Estimated by a model fitted to DFT

{"formula": "TiSb2(101) with a Zr2Si(101) overlayer", "xc": "ML-r2SCAN+rVV10", "interfacial work of separation [J m⁻²]": 3.24}
{"formula": "YCuS2(100) with a Fe(100) overlayer", "xc": "ML-r2SCAN+rVV10", "remark": "this method failed a lab check: work of separation", "interfacial work of separation [J m⁻²]": 1.52}
{"formula": "P21/m Pt6Si5(001) on R-3m BaGeF6(11-20)", "xc": "ML-r2SCAN+rVV10", "remark": "this method failed a lab check: work of separation", "interfacial work of separation [J m⁻²]": 0.39}
{"formula": "P63/mmc BN(0001) on C2/c LiTa3O8(010)", "xc": "ML-r2SCAN+rVV10", "interfacial work of separation [J m⁻²]": 0.33}